crystal  symmetry  system  functional  remark  result
triclinic PtH$_{14}$C$_{10}$O$_4$  P-1, no. 2  -  ML-r2SCAN+rVV10  -  transverse sound velocity 1.65 km s⁻¹
Ga5P3Te2S  Amm2  -  ML-r2SCAN shifted to the HSE06 gap  -  estimated blueshift of the absorption onset from the bandgap 0.576 eV
tetragonal AgP$_4$  P4$_1$2$_1$2, no. 92  -  ML-HSE06  -  index of refraction 3.25
orthorhombic CdO$_4$Sr$_3$  Cmmm, no. 65  O-site As  ML-HSE06  further charges may be stable  charge-state transition level (0/-1) under the CBM 1.28 eV
triclinic C$_5$H$_{18}$N$_2$O$_{21}$Te$_6$Ti$_3$  P1, no. 1  -  ML-r2SCAN+U+rVV10  -  hole DOS mass m$_{dh}$ 7.7 m0
triclinic Pt$_2$Zn$_{13}$  P-1, no. 2  -  ML-r2SCAN  -  stiffness coefficient c$_{11}$ 185 GPa
Y4Pt3Ga  P4mm  -  ML-r2SCAN  -  luminous transmittance of a 10 nm thick film 35.1 %
tetragonal AgCScY$_2$  P4/mmm, no. 123  -  ML-r2SCAN  -  volume-specific absorption cross-section σ$_{abs}$/V of a small sphere in H₂O (400–700 nm) 17.1 μm²/μm³
hexagonal Co$_3$In$_2$Si  P6$_3$/mmc, no. 194  -  ML-r2SCAN  -  logarithmic volume derivative of the magnetic moment 3.74
rhombohedral Fe$_7$Mg$_2$O$_{18}$RhTi$_3$  R3, no. 146  -  ML-r2SCAN+U and HSE06  -  largest squared thickness coupling factor 0.22 %
orthorhombic As$_2$Au$_3$Co  Immm, no. 71  -  ML-r2SCAN  -  position of the lowest plasmon resonance 14.0 eV
orthorhombic Be$_9$Hf$_2$N$_{10}$Ti  Fmmm, no. 69  -  ML-HSE06  -  estimated minimum direct band gap 2.29 eV
rhombohedral GeLi$_8$O$_6$  R-3, no. 148  -  ML-r2SCAN+SOC  -  conduction-band spin-splitting coefficient α 0.0000 eV Å
monoclinic Cs$_2$I$_4$NaRb  P2/m, no. 10  -  ML-r2SCAN+rVV10 shifted to the HSE06 gap  -  long-wavelength birefringence 0.0056
YMg2Ni4Zn  R-3m  -  ML-r2SCAN  -  ρλ 12.0 ×10⁻¹⁶ Ω m²
trigonal AgBaF$_6$Ga  P-31c, no. 163  -  ML-r2SCAN+U  -  average phonon frequency 226 cm⁻¹